{"compound": "Ag2Mn2Fe(PO4)3 (100)", "space_group": "C2", "method": "ML-r²SCAN+U", "valence band maximum below the vacuum level [eV]": 6.0}
{"compound": "amorphous In51Zn33W16 oxide", "method": "ML-r²SCAN+rVV10", "remark": "a learned potential made the glass", "Young's modulus E [GPa]": 91}